ML-DFT (r2SCAN) predicts that CaGa6Cu3BPd14 (P-31m, #162) has an interband contribution to ε2 at 1.5 eV of 18.6.

ML-DFT (r2SCAN) predicts that YbHf2In2Sn5 (Pnma, #62) has an interband contribution to ε2 at 1.5 eV of 37.8.

ML-DFT (r2SCAN) predicts that La5Ta4Mn3In2OsPt (Pmmm, #47) has an interband contribution to ε2 at 1.5 eV of 29.2.

ML-DFT (r2SCAN) gives ScZnGa4 (Cmcm) an interband contribution to ε2 at 1.5 eV of 46.1.

ML-DFT (r2SCAN) gives TaNbCrRu (F-43m, #216) an interband contribution to ε2 at 1.5 eV of 41.2.

ML-DFT (r2SCAN) gives Mo3Al2N (P4132, #213) an interband contribution to ε2 at 1.5 eV of 31.5.

ML-DFT (r2SCAN) gives YTa4Mn3C3 (Pnnm, #58) an interband contribution to ε2 at 1.5 eV of 25.1.

ML-DFT (r2SCAN) predicts that PuRh2Si2 (I4/mmm, #139) has an interband contribution to ε2 at 1.5 eV of 26.1.

ML-DFT (r2SCAN) gives La5Hf3Ti2Mn5Rh5 (I4/mmm, #139) an interband contribution to ε2 at 1.5 eV of 26.8.

ML-DFT (r2SCAN) predicts that Ca4Au2Al (R-3m, #166) has an interband contribution to ε2 at 1.5 eV of 16.1.

ML-DFT (r2SCAN) gives Zr6Sc2Ga4FeCu (Cmm2, #35) an interband contribution to ε2 at 1.5 eV of 26.2.

ML-DFT (r2SCAN) gives ZrNi2Ge2 (I4/mmm) an interband contribution to ε2 at 1.5 eV of 15.5.

ML-DFT (r2SCAN) predicts that Sc4GaZn5 (Cm, #8) has an interband contribution to ε2 at 1.5 eV of 22.5.

ML-DFT (r2SCAN) predicts that Mg4In4Ge (I4/mmm, #139) has an interband contribution to ε2 at 1.5 eV of 40.2.

ML-DFT (r2SCAN) predicts that Ta12In2Co3Bi4P (P4/mmm, #123) has an interband contribution to ε2 at 1.5 eV of 28.0.

ML-DFT (r2SCAN) predicts that Sc4Pd4Rh5 (I4/m, #87) has an interband contribution to ε2 at 1.5 eV of 30.6.

ML-DFT (r2SCAN) predicts that La2NiAl7Ge4 (P-421m, #113) has an interband contribution to ε2 at 1.5 eV of 28.7.

ML-DFT (r2SCAN) gives Ag6TaO8 (Fm-3m, #225) an interband contribution to ε2 at 1.5 eV of 2.22.

ML-DFT (r2SCAN) gives Ag6GeO4(SeO4) (I41/amd) an interband contribution to ε2 at 1.5 eV of 0.79.

ML-DFT (r2SCAN) gives ScRhGa3 (Pm-3m, #221) an interband contribution to ε2 at 1.5 eV of 22.3.

ML-DFT (r2SCAN) gives BaSrMgAl (R3m, #160) an interband contribution to ε2 at 1.5 eV of 17.9.

ML-DFT (r2SCAN) predicts that Ti6GeN2S2 (C2/m, #12) has an interband contribution to ε2 at 1.5 eV of 25.6.

ML-DFT (r2SCAN) predicts that Ti5Nb7In2C4 (P-1) has an interband contribution to ε2 at 1.5 eV of 27.4.

ML-DFT (r2SCAN) predicts that ScPd3Si2 (P6/mmm, #191) has an interband contribution to ε2 at 1.5 eV of 17.6.